According to ML-r2SCAN, Ru2B3 on GaP(001) has an interfacial energy of 1.28 J/m2.

At the ML-r2SCAN level, TiB in contact with H-terminated diamond (111) shows an interfacial energy of 1.85 J/m2.

According to ML-r2SCAN, Nb3Pt in contact with diamond (111) has an interfacial energy of 3.33 J/m2.

According to ML-r2SCAN, NiSb on Si(001), with segregated H has an interfacial energy of 0.74 J/m2.

At the ML-r2SCAN level, Zr3Si2 in contact with AlP (001) shows an interfacial energy of 0.54 J/m2.

According to ML-r2SCAN, LaOs2 in contact with 6H-SiC (0001) has an interfacial energy of 1.08 J/m2.

According to ML-r2SCAN, MoN in contact with 6H-SiC (000-1) has an interfacial energy of -2.76 J/m2.

At the ML-r2SCAN level, TaSi2 in contact with CdS (10-10) shows an interfacial energy of 1.54 J/m2.